Surrogate-model predictions

1. wurtzite AlN (P63mc), As on N's site next to Li on Al's site: estimated hybrid DFT (HSE06) (remark: shallow levels aren't counted) ε(-/0) − Ev 2.23 eV
2. cubic yttria (Ia-3), Ti incorporated on the Y sublattice neighboring a missing O atom: estimated hybrid DFT (HSE06) pairing energy for Ti_Y′ + v_O′ ⇌ (Ti_Y–v_O)′′ (positive = bound) 0.32 eV
3. zircon-type hafnium silicate, F incorporated on the O sublattice neighboring an interstitial Mn atom: surrogate hybrid DFT (HSE06) (remark: shallow levels aren't counted) ε(2-/-) − Ev 6.33 eV
4. zinc-blende gallium antimonide, diffusion of Ga-site Sr via Ga vacancies, -4 charge state: ML-hybrid DFT (HSE06) migration barrier 2.35 eV
5. α-aluminum oxide, Be incorporated on the Al sublattice neighboring an interstitial Cu atom: ML-estimated hybrid DFT (HSE06) pairing energy for neutral defects (positive = bound) 7.64 eV
6. silicon-I, interstitial F atom neighboring an interstitial Li atom: ML-predicted hybrid DFT (HSE06) pairing energy for F_i′ + Li_i^{•} ⇌ (F_i–Li_i)^{×} (positive = bound) 0.89 eV
7. 3C-silicon carbide, C on the Si site neighboring Te incorporated on the Si sublattice: ML-predicted hybrid DFT (HSE06) pairing energy for Fermi energy at mid-gap (positive = bound) 0.12 eV
8. ferroelectric orthorhombic hafnia, Nb incorporated on the Hf sublattice neighboring Y incorporated on the Hf sublattice: estimated hybrid DFT (HSE06) pairing energy for neutral defects (positive = bound) 3.51 eV
9. wurtzite zinc oxide, Sn incorporated on the Zn sublattice neighboring an interstitial Cr atom: surrogate hybrid DFT (HSE06) (remark: shallow levels aren't counted) ε(3+/4+) − Ev 0.7 eV
10. zinc-blende SiGe, B incorporated on the Ge sublattice neighboring an interstitial Cr atom, atomically ordered alloy: ML-estimated hybrid DFT (HSE06) pairing energy for neutral defects (positive = bound) 1.34 eV
11. bixbyite indium(III) oxide (Ia-3), Mo incorporated on the In sublattice neighboring an interstitial Fe atom: surrogate hybrid DFT (HSE06) pairing energy for neutral defects (positive = bound) 0.27 eV
12. h-boron nitride (P63/mmc), B on the N site neighboring F incorporated on the N sublattice: ML-hybrid DFT (HSE06) (remark: shallow levels aren't counted) ε(+/2+) − Ev 1.13 eV
13. β-gallium(III) oxide (C2/m), Mo incorporated on the Ga sublattice neighboring an interstitial Cu atom: estimated hybrid DFT (HSE06) pairing energy for Mo_Ga^{••} + Cu_i^{•} ⇌ (Mo_Ga–Cu_i)^{•••} (positive = bound) -0.56 eV
14. argutite (germania), P incorporated on the Ge sublattice neighboring an interstitial K atom: ML-predicted hybrid DFT (HSE06) pairing energy for P_Ge^{•} + K_i^{•} ⇌ (P_Ge–K_i)^{••} (positive = bound) -0.19 eV
15. diamond-cubic germanium, interstitial K atom neighboring an interstitial Na atom: ML-hybrid DFT (HSE06) pairing energy for Fermi energy at mid-gap (positive = bound) -0.16 eV
16. zircon-type ZrSiO4, Y incorporated on the Zr sublattice neighboring an interstitial Ni atom: ML-hybrid DFT (HSE06) pairing energy for Y_Zr′ + Ni_i′ ⇌ (Y_Zr–Ni_i)′′ (positive = bound) -0.1 eV